Read every value below as a machine-learned estimate of what the stated method would give, not as a calculation or measurement. Some random noise has been added.

According to ML-predicted r2SCAN, the dopant segregation energy for the Ti_i defect at the Pt3In/Si (110) interface (remark: an idealized interface) equals about -2.04 eV.
Question: For an extra Nb atom between lattice sites placed at the Mg (hcp)-on-Si (111) interface (remark: an idealized interface), what is the segregation energy (best interface site versus semiconductor bulk, negative values favour pile-up) in ML-predicted r2SCAN? Answer: about -0.8 eV.
Result for B on the Si sublattice at the junction of Re and Si (111) (remark: an idealized interface), ML-predicted r2SCAN level, segregation energy (energy change on moving the dopant from inside the semiconductor to its most stable interface site): -0.8 eV.
For reference, the ML-predicted r2SCAN segregation energy (negative when the best interface site is more stable than a site inside the semiconductor) for an interstitial vanadium atom where Ta2AlC meets Si (111) (remark: an idealized interface) is -2.1 eV.
ML-predicted r2SCAN puts the minimum segregation energy (interface minus semiconductor interior, at the most favourable site) for the B interstitial in the interfacial region of Ta0.9Nb0.1O2.5/Si (001) (remark: an idealized interface; a learned potential made the glass) at about -3.2 eV.
Using ML-predicted r2SCAN, we find that the best-site segregation energy (interface minus semiconductor interior) for the Ag/SiGe (001) interface with Mg on a host lattice site (remark: an idealized interface) is -1.6 eV.
For Li at an interstitial site located at the Si (001)/Mo2B boundary (remark: an idealized interface), the minimum segregation energy (interface minus semiconductor interior, at the most favourable site) at the ML-predicted r2SCAN level of theory is -0.16 eV.
The ML-predicted r2SCAN data give the energy of segregation (dopant at the optimal interface site minus dopant in the semiconductor) for interstitial Pt at the interface of YPt3 (relaxed from COD 1537937) on Ge (110) (remark: an idealized interface) as -2.1 eV.
In ML-predicted r2SCAN, the bulk-to-interface transfer energy (dopant energy at the best interface site minus that in the semiconductor) associated with the Sc interstitial at the junction of Mo3Si and Si (111) (remark: an idealized interface) is -1.7 eV.
Checked the ML-predicted r2SCAN segregation energy (best interface site versus semiconductor bulk, negative values favour pile-up) for a substitutional Bi atom at the plane of contact between Hf0.9Si0.1O1.45N0.36 and SiGe (001) (remark: an idealized interface; a learned potential made the glass) and got -0.34 eV.
Evaluating the best-site segregation energy for Hf at an interstitial site at the interface that Ge (001) forms with Zr0.2Ti0.8O2 (remark: an idealized interface; a learned potential made the glass) with ML-predicted r2SCAN gives about -6.5 eV.
We report the ML-predicted r2SCAN solute segregation energy (energy with the dopant at its preferred interface site less that with it in the semiconductor) for the Zr_i defect placed at the Er-on-Si (111) interface (remark: an idealized interface) as -0.2 eV.
ML-predicted r2SCAN | Au on Si (110) with the N_Si substitutional defect at the interface (remark: an idealized interface) | segregation energy (final minus initial energy as the dopant leaves the semiconductor interior for the best interface site) | -2.33 eV
At the ML-predicted r2SCAN level, the dopant segregation energy (positive if the dopant prefers the semiconductor interior to every interface site) for substitutional Be at the Si (110) face beneath a layer of Os (remark: an idealized interface) is about -2.3 eV.
ML-predicted r2SCAN bulk-to-interface segregation energy for an interstitial Mo atom at the Cu2As/Si (001) interface (remark: an idealized interface): about -1.3 eV.
Modelling an extra Na atom between lattice sites at the junction of Au and Ge (111) (remark: an idealized interface) with ML-predicted r2SCAN, one finds that the interface segregation energy (lowest-energy interface site minus semiconductor bulk site) is about -0.6 eV.
